Task: estimate the ML-DFT (r2SCAN) result for Nd3Sc2Si6Sb6Rh13 (C2).
Answer: bulk modulus 146 GPa

Q: What does ML-DFT (r2SCAN) give for a MgAg2Ga8(100) slab (C2/m)?
A: The surface energy is 0.54 J/m².